Throughout this document, values are a machine-learned model's estimates of what the named functional would produce, not calculations or measurements. Some random noise has been added.

According to ML-estimated HSE06, the binding energy (neutral defects, positive = bound) for Cu on Ge's site next to interstitial Pd in diamond-cubic Ge (Fd-3m) equals 1.26 eV.
Density functional theory with ML-estimated HSE06 puts the Eb (isolated defects minus complex) for neutral pair from neutral constituents for an interstitial cobalt atom paired with an interstitial ruthenium atom in zinc blende Si0.5Ge0.5 (compositionally ordered alloy) at 0.74 eV.
In the ML-estimated HSE06 description of the complex formed when Mo at an interstitial site joins the vacancy-dopant cluster Ga4V in diamond-cubic Ge (Fd-3m), the trapping energy (energy released when the neutral cluster binds one more neutral interstitial) is 2.19 eV.
Result for the SiSb2V cluster in diamond-cubic Ge (Fd-3m) (remark: all defects neutral), ML-estimated HSE06 level, overall binding energy: 3.14 eV.
For the binding energy Eb (positive = bound) for neutral pair from neutral constituents of B on Ge's site next to La on Ge's site in zinc-blende SiGe (F-43m, an ordered alloy), ML-estimated HSE06 yields about 1.1 eV.
Here the E$_{bind}$ (neutral defects, positive if bound) for the Sb–Ti complex (Sb$_{\mathrm{Ge}}$–Ti$_{\mathrm{i}}$) in Ge is given by ML-estimated HSE06 as about 0.4 eV.
The total binding energy (neutral cluster relative to all its separate neutral parts, positive if bound) obtained with ML-estimated HSE06 for a monovacancy with two P and two B substituted in its first shell in silicon (Si) is 4.75 eV.
The ML-estimated HSE06 result for the interstitial trapping energy (energy before capture minus energy after, neutral charge states throughout) of a dopant-vacancy complex of composition NV in diamond cubic Si (Fd-3m) with an extra Hf atom between lattice sites attached is about 4.45 eV.
Checked the ML-estimated HSE06 association energy for neutral defects (> 0 is attractive) for the chromium–sulfur complex (Cr_Si–Sᵢ) in zinc-blende SiGe (F4̄3m, chemically ordered alloy) and got 1.5 eV.
ML-estimated HSE06 puts the binding energy E_b (neutral pair from neutral constituents, energy cost of separating the pair) for interstitial Cu next to interstitial Pd in diamond cubic Si (Fd-3m) at 0.6 eV.
Method: ML-estimated HSE06; property: interstitial detachment energy (cost of moving the added interstitial far from the cluster, all species neutral); structure: the dopant-decorated vacancy NV in silicon with an extra Au atom between lattice sites attached; value: 4.8 eV.
The table lists the ML-estimated HSE06 trap binding energy (last interstitial only, all species neutral, positive if trapped) for an extra Pd atom between lattice sites attached to the Si2V cluster in germanium as 3.9 eV.
Turning to the complex formed by substitutional P and substitutional Hf in Si, the ML-estimated HSE06 E_bind (isolated defects minus complex) for neutral defects amounts to about 1.3 eV.
Method: ML-estimated HSE06; property: binding energy (neutral pair from neutral constituents, positive if bound); structure: Sᵢ–Sᵢ in Ge; value: about 1.33 eV.
Note on a vacant site bordered by two C and one Be in substitutional positions in diamond cubic Si (Fd-3m): vacancy-dopant cluster binding energy (amount by which the neutral cluster lies below all its isolated neutral parts) with ML-estimated HSE06 is 2.3 eV.
In ML-estimated HSE06, the binding energy of the complex (neutral pair from neutral constituents, energy cost of separating the pair) associated with Sr substituting for Ge paired with interstitial B in zinc-blende SiGe (long-range-ordered alloy) is 3.4 eV.
The ML-estimated HSE06 neutral-interstitial binding energy for diamond cubic silicon (#227) containing C at an interstitial site attached to the vacancy-centred BeV cluster is about 6.1 eV.
